Approximate values from a learned model for real and hypothetical materials (not first-principles results)

Calculations on the a-HfSiO4–AuRu interface with ML-r2SCAN (remark: a learned potential made the glass; this method failed a lab check) yield an effective gate work function φ_m,eff of 4.93 eV.

Calculations on the a-Al2O3–Cd3Os interface with ML-r2SCAN (remark: a learned potential made the glass; this method failed a lab check) yield an effective gate work function φ_m,eff of 3.85 eV.

Calculations on Mo3Ca on amorphous ZrO2 with ML-r2SCAN (remark: a learned potential made the glass; this method failed a lab check) yield an effective gate work function φ_m,eff of 3.55 eV.

Calculations on Al3Be on amorphous Al2O3 with ML-r2SCAN (remark: a learned potential made the glass; this method failed a lab check) yield an effective gate work function φ_m,eff of 3.65 eV.